These calculated values have been blurred a little, so none is exact.

System: the F–F complex (F<sub>O</sub>–F<sub>O</sub>) in bixbyite In<sub>2</sub>O<sub>3</sub> (Ia-3, No. 206); functional: approximate DFT (r2SCAN); lowest energy found relative to the nearest pair (charge +2, 4.13 Å apart): about 0.11 eV.
The approximate hybrid DFT (HSE06) value of the binding energy (positive if they attract) (Hf_Y(+1) + Si_Y(+1) → Hf_Y–Si_Y(+2)) for Hf on Y's site next to Si on Y's site in cubic Y2O3 (Ia-3) is about -0.12 eV.
In approximate PBE0, the transition level above valence band (-2/-3) associated with the Al–Hf complex (Al<sub>Si</sub>–Hf<sub>Si</sub>) in β-Si<sub>3</sub>N<sub>4</sub> (remark: some electrons of Al_Si–Hf_Si(-2) may be the host's own; some electrons of Al_Si–Hf_Si(-3) may be the host's own) is 5.7 eV.
Question: For the β-(Al<sub>0.375</sub>Ga<sub>0.625</sub>)<sub>2</sub>O<sub>3</sub>/β-(Al<sub>0.75</sub>Ga<sub>0.25</sub>)<sub>2</sub>O<sub>3</sub> heterojunction, (001) orientation, at the in-plane lattice constant of β-Al<sub>1.5</sub>Ga<sub>0.5</sub>O<sub>3</sub> (remark: this method failed a lab check: barrier for holes), what is the hole barrier from the first layer into the second in approximate dielectric-dependent hybrid with spin–orbit coupling? Answer: 0.27 eV.
For reference, the approximate PBE0 transition level above valence band (+1/0) for C on O's site next to interstitial F in α-quartz SiO2 (P3221) (remark: C_O–F_i can rearrange into a lower defect) is about 2.5 eV.
In approximate HSE06 with spin–orbit coupling, the electron barrier from the first layer into the second associated with the In<sub>0.3125</sub>Al<sub>0.6875</sub>As<sub>0.375</sub>P<sub>0.625</sub>/GaAs heterojunction, (001) orientation, at the in-plane lattice constant of GaAs is about 0.2 eV.
The table lists the approximate DFT (r2SCAN) vacancy formation energy for migration of the Co<sub>Nb</sub>–Va<sub>Nb</sub> pair in Nb as about 2.2 eV.
